Machine-learning estimates, not calculations

crystal, method, remark, work of separation [J/m²]
hexagonal LaCu₂(0001)/hexagonal Ru(101̄0), ML-estimated r2SCAN+rVV10, -, 3.53
tetragonal InBi(001)/orthorhombic Ca₂Ge(001), ML-estimated r2SCAN+rVV10, this method failed a lab check: work of separation, 0.97
trigonal Pr₂O₂S(011̄1)/trigonal Sm₂O₂S(011̄1), ML-estimated r2SCAN+rVV10, -, 1.69
orthorhombic K₂S₃(100)/rhombohedral RbHoO₂(101̄4), ML-estimated r2SCAN+rVV10, -, 0.4
monoclinic NbSe₃(001)/scheelite-type SrZnF₄(101), ML-estimated r2SCAN+rVV10, this method failed a lab check: work of separation, 0.49
hexagonal Hf₅Si₃(101̄0)/fcc Ag(111), ML-estimated r2SCAN+rVV10, -, 2.92
Re(0001) on HfO2(−111) (baddeleyite structure), ML-estimated r2SCAN+rVV10, this method failed a lab check: a work of adhesion's change between two substrates, 1.55
Immm RbO(011) on C2/c BiVO4(11-1), ML-estimated r2SCAN+rVV10, -, 0.59
orthorhombic BaB₂Se₆(001)/orthorhombic BaTiO₃(010), ML-estimated r2SCAN+rVV10, -, 0.49
orthorhombic Cu₃Sn(001)/L21 Co₂FeAl(100), ML-estimated r2SCAN+rVV10, -, 3.28
Fm-3m NiSi2(111) on P63/mmc Tc(10-10), ML-estimated r2SCAN+rVV10, -, 3.77
cubic Co₂MnSi(110)/TiSi₂(111) [Fddd], ML-estimated r2SCAN+rVV10, -, 3.12
tetragonal CoSn₂(110)/cubic CaTe(100), ML-estimated r2SCAN+rVV10, this method failed a lab check: work of separation, 0.59
monoclinic ZrTe₃(001)/hexagonal V₂AlC(0001), ML-estimated r2SCAN+rVV10, -, 2.14
Mo(110) on NiGe(210) (MnP type), ML-estimated r2SCAN+rVV10, "this method has passed no lab check, and failed one on pairs that react", 3.47
Pm-3n Mo3Ga(110) on P3121 AlAsO4(10-12), ML-estimated r2SCAN+rVV10, this method failed a lab check: work of separation, 3.41
hexagonal WC(101̄0)/orthorhombic VB(001), ML-estimated r2SCAN+rVV10, -, 5.22
cubic Ir₃Ge₇(110)/fcc Au(111), ML-estimated r2SCAN+rVV10, -, 2.06
tetragonal TaMoN(001)/chalcopyrite AgInTe₂(001), ML-estimated r2SCAN+rVV10, this method failed a lab check: work of separation, 0.87
fcc Ag(100)/cubic Nb₃Pt(110), ML-estimated r2SCAN+rVV10, -, 2.91
Fd-3m Pd13Te3(111) on P63mc CdSe(0001)B, ML-estimated r2SCAN+rVV10, this method failed a lab check: work of separation, 1.85
B2 TiTc(100)/L12 CuAu₃(110), ML-estimated r2SCAN+rVV10, -, 3.86
orthorhombic Cu₃Sn(100)/orthorhombic PdSi(011), ML-estimated r2SCAN+rVV10, -, 2.24
cubic Fe(110)/orthorhombic YCuS₂(100), ML-estimated r2SCAN+rVV10, this method failed a lab check: work of separation, 1.7